Rough figures, taken from calculations and perturbed at random.

For the upper bound on the migration barrier (in all three dimensions) of interstitial H ($\mathrm{H_{i}}$) diffusion in anatase TiO$_{2}$ (I4$_{1}$/amd, tetragonal, +1 charge state), approximate r²SCAN yields about 1.1 eV.
The value we adopt for the approximate r²SCAN vacancy formation energy of migration of the $\mathrm{Ti_{W}}$–$\mathrm{V_{W}}$ pair in bcc W (Im$\bar{3}$m, cubic) is 3.80 eV.
Method: approximate r2SCAN+rVV10 with HSE06 band edges; property: valence offset (film less substrate); structure: HfS$_{2}$(0001) covered by Ag$_{2}$BaS$_{2}$(0001); value: about 1.1 eV.
Going by approximate r2SCAN+rVV10, the unrelaxed work of separation for the ML SnSe$_{2}$/MoSi$_{2}$(110) interface (remark: the sheet didn't stay whole) should be 4.18 J/m².
Entry for Se substituting for Si in the amorphous Ti$_{0.50}$(Si,Ge)0.50 film of a contact to Si$_{0.5}$Ge$_{0.5}$ (sample 4, site 1, 4 Ti and 3 Si neighbors): approximate HSE06+SOC shift of the electron barrier = about -0.1 eV.
Modelling H_i at the Si$_{0.75}$Ge$_{0.25}$/Si(110) heterointerface (0.6×10¹⁴ per cm²) (remark: the alloy is an ordered stand-in) with approximate r²SCAN, one finds that the segregation energy (from the interior of Si0.75Ge0.25) is 0.0 eV.
With approximate r2SCAN+rVV10 with HSE06 band edges, the valence offset (film less substrate) for BiGaO$_{3}$(010) covered by GdScO$_{3}$(110) (remark: 4f levels left out) is -0.7 eV.
According to approximate r²SCAN, the top of the highest hop in which the guest moves for migration of the $\mathrm{C_{O}}$–$\mathrm{V_{O}}$ pair in monoclinic ZrO$_{2}$ (P2$_{1}$/c, monoclinic, neutral) equals 2.9 eV.
